Estimates, from a fitted model

ML-estimated thermal conductivity [W/(m K)]
Hg2SiSe4 is 0.62
Ca4P2Se is 2.04
BaC2F2Hg2O6 is 0.95
CeNSbSe2 is 1.34
Tl2Sn3Se6 is 0.56
Sr0.06Ca0.944Mg0.982Fe0.011Mn0.003C2O6 is 5.1
LiEuIn2Sn2P4 is 1.97
silicon monobromide (SiBr) is 2.74